Approximate values from a learned model for real and hypothetical materials.

Calculations on the (20-21) face of ZnSc4N3 (space group No. 194) with ML-DFT-r2SCAN yield a work function of 2.9 eV.
Calculations on the (401) face of Be3TiB2 (space group No. 62) with ML-DFT-r2SCAN yield a work function of 4.4 eV.